Properties predicted by machine learning for possibly hypothetical materials.

ML-r²SCAN run on Y₃Ga₇Fe₂Cu₅Au (Cmmm, No. 65), neutral vacancy on the Y sublattice (V_{Y}), Y-rich finished: energy of formation = 3.6 eV
ML-r²SCAN run on Ca₂LaRuO₆ (P1̄, No. 2), neutral vacancy on the Ca sublattice (V_{Ca}), Ca-rich finished: energy of formation = 7.9 eV
ML-r²SCAN run on PtCu₇ (Fm3̄m, No. 225), neutral vacancy on the Pt sublattice (V_{Pt}), Pt-rich finished: energy of formation = 2.0 eV
ML-r²SCAN run on CrHf₃N₂ (P6₃/mmc, No. 194), neutral vacancy on the N sublattice (V_{N}), N-rich finished: energy of formation = 3.9 eV
ML-r²SCAN+rVV10 run on Lu₂Zr₃S₉ (R3̄m, No. 166), neutral vacancy on the Zr sublattice (V_{Zr}), Zr-rich finished: energy of formation = 8.5 eV
ML-r²SCAN run on Ac2Se3 (I-4), neutral Ac vacancy, Ac-rich finished: energy of formation = 8.1 eV
ML-r²SCAN run on Ca₅HfRh₆ (Cmmm, No. 65), neutral vacancy on the Hf sublattice (V_{Hf}), Hf-rich finished: energy of formation = 4.7 eV
ML-r²SCAN run on MgMo₆Te₈ (P1̄, No. 2), neutral vacancy on the Te sublattice (V_{Te}), Te-rich finished: energy of formation = 2.4 eV
ML-HSE run on CeW₂O₈ (P2₁3, No. 198), neutral vacancy on the O sublattice (V_{O}), O-rich finished: energy of formation = 3.1 eV
ML-r²SCAN+rVV10 run on GeSnTe3 (P-31m), neutral Sn vacancy, Sn-rich finished: energy of formation = 1.5 eV
ML-r²SCAN+rVV10 run on Ba2Lu4MnNiO12 (Amm2), neutral O vacancy, O-rich finished: energy of formation = 1.5 eV
ML-r²SCAN run on Ag₃Te (Cmcm, No. 63), neutral vacancy on the Ag sublattice (V_{Ag}), Ag-rich finished: energy of formation = 0.1 eV
ML-r²SCAN run on Ra₂ZrTiO₆ (Fm3̄m, No. 225), neutral vacancy on the Ti sublattice (V_{Ti}), Ti-rich finished: energy of formation = 15.1 eV
ML-r²SCAN run on Zn₄Si (R3̄m, No. 166), neutral vacancy on the Si sublattice (V_{Si}), Si-rich finished: energy of formation = -0.1 eV
ML-r²SCAN run on Zr₉Ta₆Rh₅ (Cmcm, No. 63), neutral vacancy on the Zr sublattice (V_{Zr}), Zr-rich finished: energy of formation = 2.7 eV
ML-r²SCAN run on TiCr2O8 (Pmn21), neutral Ti vacancy, Ti-rich finished: energy of formation = 14.0 eV
ML-r²SCAN run on ZnIn₂O₅ (C2, No. 5), neutral vacancy on the O sublattice (V_{O}), O-rich finished: energy of formation = 0.6 eV
ML-r²SCAN+U run on SrLaFeO₄ (I4mm, No. 107), neutral vacancy on the O sublattice (V_{O}), O-rich finished: energy of formation = 4.7 eV
ML-r²SCAN run on Zn₂RhO₄ (P4₁22, No. 91), neutral vacancy on the Zn sublattice (V_{Zn}), Zn-rich finished: energy of formation = 4.1 eV
ML-r²SCAN run on Cs₁₁La₁₃N₂Se₃S₂₀ (Pm, No. 6), neutral vacancy on the La sublattice (V_{La}), La-rich finished: energy of formation = 4.3 eV
ML-r²SCAN+rVV10 run on B₂O₂S (P31m, No. 157), neutral vacancy on the O sublattice (V_{O}), O-rich finished: energy of formation = 6.1 eV
ML-r²SCAN run on Hf₅TiC₆ (C2/m, No. 12), neutral vacancy on the Hf sublattice (V_{Hf}), Hf-rich finished: energy of formation = 8.5 eV
ML-r²SCAN run on Y₂₂Al₆Ga₂Pd₃ (Pca2₁, No. 29), neutral vacancy on the Pd sublattice (V_{Pd}), Pd-rich finished: energy of formation = 2.6 eV
ML-r²SCAN+U run on Ca₂FeWO₆ (P2₁/c, No. 14), neutral vacancy on the Ca sublattice (V_{Ca}), Ca-rich finished: energy of formation = 5.9 eV